Estimates, from a fitted model

ML-estimated band gap energy [eV]
Ni₃In₂Se₆ is 0.82
Ba2Sr0.98Eu0.02In2As4 is 0.72
CsZrWO6 is 3.63
In₀.₁₆Ga₀.₈₄N is 2.75
Nd5As2S9Cl3 is 2.50
PbPO₂I is 3.02
Ba₃W₂N₆ is 1.86
Mg₀.₀₈Zn₁.₉₂SbN₃ is 1.76
AlTa₄Se₈ (F4̄3m) is 0.20
PrV4S8 is 0.22
MnS₀.₉₈Se₀.₀₂ is 3.07
Ba₂LiCu₃O₅.₉₄B₀.₀₆ is 1.07
Cu₁.₇Ag₀.₃ZnSnSe₄ is 1.00
MgZn1.8Co0.2F6 is 6.68
Ca0.4Eu0.6BeCl4 is 4.41
Cs₀.₉Rb₀.₁Br is 6.91
SeS₃ is 2.26
N₀.₉Hf₀.₁C₀.₈₂ is 4.59
CdGa2Hg4Se8 is 1.20
In2HgS3.94Se0.06 is 1.75
GdScSe₃ (Pnma) is 1.31
Li₀.₉Ca₀.₁C₁.₉Ga₀.₁N₃ is 4.04
Cd₃Dy₂Sb₄S₁₆ is 1.81
La₂Te₃MoS₁₂ is 1.68
CsMgSb is 1.02
Nb₂.₃Ta₀.₇Br₈ is 0.49
Sr₅Sb₉ (Fdd2) is 0.56
HfCuBi₆S₃O₂₁ is 2.69
Ga0.15Sb1.85S3 is 1.67
Ru0.25Os0.75O2 (P42/mnm) is 0.47
ErAgO₂ is 3.57
BaO₃ is 3.66